Task: estimate the ML-HSE06 hybrid DFT result for the MgAs2O6 (51-3) surface (C2/m, no. 12) (from the bulk band edges).
Answer: ionization energy 9.42 eV

Q: What does ML-HSE06 hybrid DFT give for the Tl4Nb4Gd4RbFr3O20 (110) surface (Cc, no. 9) (from the bulk band edges)?
A: The ionization energy is 4.84 eV.

Task: estimate the ML-r2SCAN meta-GGA result for the (110) surface of AgInS2 (I-42d) (from the bulk band edges).
Answer: ionization energy 5.92 eV

Q: What does ML-HSE06 hybrid DFT give for the Ca5As3O12I (100) surface (P-1, no. 2) (from the bulk band edges)?
A: The ionization energy is 6.94 eV.

Task: estimate the ML-HSE06 hybrid DFT result for the Ba3VB3O9 (01-12) surface (R-3, no. 148) (from the bulk band edges).
Answer: ionization energy 4.39 eV

Task: estimate the ML-HSE06 hybrid DFT result for the Al5Cu5GeO12 (001) surface (Pm, no. 6) (from the bulk band edges).
Answer: ionization energy 5.71 eV

Q: What does ML-r2SCAN+rVV10 give for the BiMgRaF (11-29) surface (R3, no. 146) (from the bulk band edges)?
A: The ionization energy is 3.70 eV.

Task: estimate the ML-HSE06 hybrid DFT result for the Y4P2S2Se (20-1) surface (C2/m, no. 12) (from the bulk band edges).
Answer: ionization energy 5.27 eV

Task: estimate the ML-r2SCAN+rVV10 result for the C10H12MnP2O6 (010) surface (C2/c, no. 15) (from the bulk band edges).
Answer: ionization energy 4.92 eV

Q: What does ML-HSE06 hybrid DFT give for the (10-14) surface of CoGdO3 (R-3c) (from the bulk band edges)?
A: The ionization energy is 7.23 eV.

Task: estimate the ML-r2SCAN meta-GGA result for the (12-2) surface of Zn21Cu4Ni2O27 (P-1) (from the bulk band edges).
Answer: ionization energy 4.93 eV

Task: estimate the ML-HSE06 hybrid DFT result for the SrSe2 (20-1) surface (C2/c, no. 15) (from the bulk band edges).
Answer: ionization energy 5.05 eV

Task: estimate the ML-HSE06 hybrid DFT result for the CrV3Dy4Ge4O20 (100) surface (P4bm, no. 100) (from the bulk band edges) (remark: 4f levels left out).
Answer: ionization energy 5.78 eV

Q: What does ML-r2SCAN meta-GGA give for the Sr3N2 (10-11) surface (R-3c, no. 167) (from the bulk band edges)?
A: The ionization energy is 2.43 eV.

Task: estimate the ML-HSE06 hybrid DFT result for the ZnCaSrP2 (051) surface (Pmmm, no. 47) (from the bulk band edges).
Answer: ionization energy 3.25 eV

Q: What does ML-HSE06 hybrid DFT give for the (001) surface of RbAs2 (C2/m) (from the bulk band edges)?
A: The ionization energy is 2.92 eV.

Task: estimate the ML-r2SCAN meta-GGA result for the CrCaF5 (100) surface (C2/c, no. 15) (from the bulk band edges).
Answer: ionization energy 6.93 eV

Q: What does ML-r2SCAN meta-GGA give for the (1-10) surface of Y2TlInMo4O16 (P-1) (from the bulk band edges)?
A: The ionization energy is 6.00 eV.

Q: What does ML-HSE06 hybrid DFT give for the YBr3 (21-30) surface (P6_3/m, no. 176) (from the bulk band edges)?
A: The ionization energy is 7.99 eV.

Q: What does ML-HSE06 hybrid DFT give for the Pt4SrBa3O12 (11-1) surface (C2/m, no. 12) (from the bulk band edges)?
A: The ionization energy is 5.14 eV.

Task: estimate the ML-r2SCAN meta-GGA result for the SnHfO4 (010) surface (Pca2_1, no. 29) (from the bulk band edges).
Answer: ionization energy 8.15 eV

Q: What does ML-HSE06 hybrid DFT give for the YGd3O6 (0001) surface (R-3, no. 148) (from the bulk band edges)?
A: The ionization energy is 4.82 eV.

Task: estimate the ML-r2SCAN+rVV10 result for the (10-11) surface of Mo2S5 (P3m1) (from the bulk band edges).
Answer: ionization energy 5.52 eV

Task: estimate the ML-HSE06 hybrid DFT result for the (11-20) surface of Sr7Zr(BO3)6 (R-3) (from the bulk band edges).
Answer: ionization energy 5.03 eV